Surrogate-model predictions

Calculations on P-6m2 MoP(10-11) on P6/mmm SrAg5(11-21) with estimated r2SCAN+rVV10 yield an ideal work of separation (W_sep) of 2.25 J m⁻².